ZnF2(100) grown on Ge3N4(10-10) / ML-r2SCAN+rVV10 with HSE06 band edges / valence band offset (ZnF2 relative to Ge3N4) -2.71 eV
MnS(100) grown on cubic ZrO2(110) / ML-r2SCAN+rVV10 with HSE06 band edges / valence band offset (MnS relative to ZrO2) 2.58 eV
rhombohedral BaTiO3(11-20) grown on RbErS2(10-14), lattice match 2 / ML-r2SCAN+rVV10 with HSE06 band edges (remark: 4f levels left out) / valence band offset (BaTiO3 relative to RbErS2) -2.34 eV
NaCl(100) grown on Si3Ge(112) [diamond structure (110)] / ML-r2SCAN+rVV10 with HSE06 band edges / valence band offset (NaCl relative to Si3Ge) -3.48 eV
Cs2HgO2(101) grown on Sr2ZnN2(110) / ML-r2SCAN+rVV10 with HSE06 band edges / valence band offset (Cs2HgO2 relative to Sr2ZnN2) -1.96 eV
F-43m ScPdSb(100) on P-3m1 CaMg2As2(0001) / ML-r2SCAN+rVV10 with HSE06 band edges / valence band offset (ScPdSb relative to CaMg2As2) 1.08 eV
Fm-3m LiCl(100) on P63mc InN(11-20), fit 3 / ML-r2SCAN+rVV10 with HSE06 band edges / valence band offset (LiCl relative to InN) -2.07 eV
BeS(110) grown on ZnGa2O4(110), lattice match 2 / ML-r2SCAN+rVV10 with HSE06 band edges / valence band offset (BeS relative to ZnGa2O4) 1.85 eV
MgSiN2(010) grown on BeO(0001)B, lattice match 3 / ML-r2SCAN+rVV10 with HSE06 band edges / valence band offset (MgSiN2 relative to BeO) 2.56 eV
ZnWO4(010) grown on Te2O5(100) / ML-r2SCAN+rVV10 with HSE06 band edges / valence band offset (ZnWO4 relative to Te2O5) 0.46 eV
GaP(100) grown on ferroelectric orthorhombic HfO2(110) / ML-r2SCAN+rVV10 with HSE06 band edges / valence band offset (GaP relative to HfO2) 3.34 eV
Y3TaO7(010) grown on ZnPdF6(01-12) / ML-r2SCAN+rVV10 with HSE06 band edges / valence band offset (Y3TaO7 relative to ZnPdF6) 2.50 eV
Ag3PS4(110) grown on ScPtSb(110) / ML-r2SCAN+rVV10 with HSE06 band edges / valence band offset (Ag3PS4 relative to ScPtSb) -1.67 eV
BaF2(110) grown on La3TaO7(110) / ML-r2SCAN+rVV10 with HSE06 band edges / valence band offset (BaF2 relative to La3TaO7) -3.43 eV
SnS2(0001) grown on Li3As(0001) / ML-r2SCAN+rVV10 with HSE06 band edges / valence band offset (SnS2 relative to Li3As) -1.85 eV
YCuO2(11-22) grown on CuAlS2(110) / ML-r2SCAN+rVV10 with HSE06 band edges / valence band offset (YCuO2 relative to CuAlS2) -0.55 eV